Estimated by a model fitted to DFT

polar orthorhombic HfO2, nearest-neighbour pair of the F-on-O substitution and Lu substituting for Hf
functional: estimated HSE06
remark: shallow levels aren't counted
0/-2 level relative to the VBM: 5.62 eV

rutile SnO2, substitutional C on the Sn site with Mn on the Sn sublattice as its nearest neighbour
functional: surrogate HSE06
remark: shallow levels aren't counted
0/-1 level, VBM-referenced: 2.4 eV

zinc-blende ZnSe, extra, interstitial iron atom beside phosphorus in place of one selenium atom
functional: ML-HSE06
energy released by the reaction P_Se(-1) + Fe_i(+1) → P_Se–Fe_i(0): 0.77 eV

TiSi2 (Fddd), F interstitial, C54
functional: ML-estimated r2SCAN
diffusion barrier: 0.92 eV

diamond (C), complex of the Al-on-C substitution and one Cl atom in an interstitial position at nearest-neighbour separation
functional: surrogate HSE06
remark: shallow levels aren't counted
0/-1 charge-state transition energy above the VBM: 4.22 eV

hafnon, HfSiO4, substitutional C on the Hf site and the P_Si substitutional defect side by side
functional: surrogate HSE06
binding energy (positive if they attract) (C_Hf(+1) + P_Si(+1) → C_Hf–P_Si(+2)): 0.43 eV

4H-SiC, Cr_i-N_i complex
functional: ML-predicted HSE06
binding energy (attraction positive) for Cr_i(0) + N_i(-1) → Cr_i–N_i(-1): 1.65 eV

quartz-type GeO2, F on O's site next to Ga on O's site
functional: estimated HSE06
stabilization energy of the pair in F_O(+1) + Ga_O(+1) → F_O–Ga_O(+2): 0.3 eV

CdTe, interstitial W atoms in the 0 charge state, zinc-blende
functional: ML-predicted r2SCAN
kinetic barrier to long-range diffusion: 0.97 eV

wurtzite ZnO (P63mc), complex of Fe replacing a Zn atom and a Cr_i interstitial
functional: surrogate HSE06
binding energy associated with Fe_Zn(0) + Cr_i(+1) → Fe_Zn–Cr_i(+1): 0.6 eV

HfZrO4 (Pc), Se_O substitutional defect immediately neighbouring the C_i defect, an ordered alloy
functional: ML-HSE06
binding energy of the complex formed via Se_O(-2) + C_i(-2) → Se_O–C_i(-4): 0.43 eV

β-Si3N4, Ge atom occupying a Si site paired with Zn substituting for Si
functional: ML-HSE06
binding energy, neutral complex from neutral partners: 0.08 eV

wurtzite AlN (P63mc), nearest-neighbour configuration of P at a site normally held by N and the Hf-on-Al substitution
functional: estimated HSE06
binding energy of the pair in charge state +2: -0.53 eV

GaN (P63mc), Ag migration by the interstitial mechanism, wurtzite, charge +2
functional: ML-predicted r2SCAN
diffusion barrier: 0.8 eV

Ir (Fm-3m), F_int, fcc
functional: ML-r2SCAN
activation energy for migration: 1.13 eV

SiGe, Co_int [+1], ordered zinc-blende
functional: surrogate HSE06
migration barrier: 0.62 eV

zinc-blende GaP, Zn on Ga's site next to interstitial Mn
functional: ML-predicted HSE06
complex binding energy, Zn_Ga(-1) + Mn_i(0) → Zn_Ga–Mn_i(-1): 0.21 eV

AlAs (F-43m), Ga_Al with a neighbouring V_Al, q = -3, zinc-blende
functional: estimated r2SCAN
activation energy for migration: 1.95 eV

A-La2O3, Fe on La's site next to Y on La's site
functional: ML-HSE06
remark: shallow levels aren't counted
+2/+1 level, VBM-referenced: 0.54 eV

In0.5Ga0.5As, with In and Ga in alternate (001) planes (the real alloy is mostly random), Sn at a Ga site next to interstitial H
functional: ML-estimated HSE06
energy lowering upon pairing, Sn_Ga(+1) + H_i(+1) → Sn_Ga–H_i(+2): -0.35 eV

zinc-blende BAs, interstitial Br atoms, q = +3
functional: ML-HSE06
migration barrier: 2.41 eV

rhombohedral LaAlO3, As_La-Se_O pair
functional: ML-predicted HSE06
reaction energy gain for As_La(+2) + Se_O(0) → As_La–Se_O(+2): 1.25 eV

LiTaO3 (R3c), migration of interstitial Mn, rhombohedral, charge 0
functional: ML-r2SCAN
migration enthalpy: 0.88 eV

Si2N2O (Cmc21), nearest-neighbor pair of Zr in place of one Si atom and P replacing a N atom
functional: ML-HSE06
binding energy for P_N(0) + Zr_Si(0) → P_N–Zr_Si(0): 0.02 eV

WSe2 (P63/mmc), migration of interstitial antimony, bulk 2H, charge -1
functional: ML-r2SCAN
migration barrier: 1.27 eV

monoclinic ZrO2, nearest-neighbor pair of an extra, interstitial beryllium atom and a silicon atom occupying a zirconium site
functional: estimated HSE06
remark: shallow levels aren't counted
E(-1/-2) − E_VBM: 5 eV

alpha-quartz silicon(IV) oxide, pair made of an aluminum substitutional on silicon and the vanadium interstitial
functional: ML-estimated hybrid DFT (HSE06)
remark: shallow levels aren't counted
E(0/-) - E_VBM: 6.61 eV

tetragonal SrTiO3, single Na interstitial next to a single Re atom replacing Ti
functional: ML-HSE06
pair binding energy (Re_Ti(+3) + Na_i(+1) → Re_Ti–Na_i(+4)): -0.05 eV

silicon, first-neighbour pair formed by Li occupying one Si site and interstitial Co
functional: ML-estimated HSE06
equilibrium binding energy at the conduction band's bottom: 1.33 eV

InGaZnO4 (P2/m), Hf at a Zn site next to a Na_i interstitial, an ordered alloy
functional: ML-HSE06
binding energy for E_F pinned at the conduction band's bottom: -0.6 eV

alpha-SnO (P4/nmm), Mn on the Sn sublattice with F substituting for O as its nearest neighbour
functional: ML-HSE06
binding energy in the neutral charge state: 0.43 eV

hexagonal BN, Hf occupying one B site directly beside a single B vacancy
functional: ML-HSE06
remark: shallow levels aren't counted
ε(+1/0) measured down from the conduction band edge: 4.24 eV